Estimates, from a fitted model

Columns: ML-estimated bandgap [electron volts]; ML-estimated formation enthalpy [eV/atom]; ML-estimated total thermal conductivity [W/(m K)]; ML-estimated Debye temperature [kelvin]; ML-estimated bulk modulus [gigapascals]
CaRh2Se3.6S0.4: 0.87, -0.90, 1.92, 254, 82
HgCuAgSiS4: 1.86, -0.46, 0.60, 242, 71
CsGd0.05Ho0.95ZnO3: 4.41, -2.65, 1.49, 297, 79
Ca4P2Rh4Se6O27: 2.54, -1.73, 1.82, 353, 58
Ba2GdAu0.6Cu1.4Te5: 0.94, -1.27, 0.59, 175, 38.2
Si0.5Sn0.5S: 1.73, -0.62, 2.03, 253, 39.4
IrSm3O7 (Cmcm): 0.69, -2.90, 2.69, 390, 154
YBi1.8Sb0.2ClO4 (P4/mmm): 2.36, -2.18, 1.66, 299, 76
SrBi2O4 (C2/c): 3.08, -1.82, 1.75, 201, 27.6
Ge0.06Sn0.94PtSe4 (C2/m): 0.99, -0.40, 3.87, 203, 42.0
Sr3Bi0.95Ir0.05As3O12: 3.40, -2.21, 1.43, 347, 77
Cu0.108Ag0.072HfSe2: 0.93, -1.34, 1.20, 205, 62
Cu0.44Ag0.56I: 2.85, -0.34, 0.419, 127, 28.7
TlI3: 1.46, -0.34, 0.444, 92.1, 10.3
Pb8O17: 1.54, -0.95, 14.2, 310, 143
Zn0.12In0.88As0.95Se0.05: 0.60, -0.30, 5.7, 242, 59